Estimated by a model fitted to DFT

1. o-HfO₂ (Pca2₁), copper-vacancy pair (Cuᵢ–V_{O}): surrogate HSE06 complex binding energy for neutral defects (positive means attraction) 1.63 eV
2. HfZrO₄ (Pc), tungsten-carbon pair (W_{Hf}–C_{Zr}), chemically ordered alloy: surrogate HSE06 complex binding energy for C_{Zr}[2+] + W_{Hf}[2+] ⇌ (C_{Zr}–W_{Hf})[4+] (positive means attraction) 0.43 eV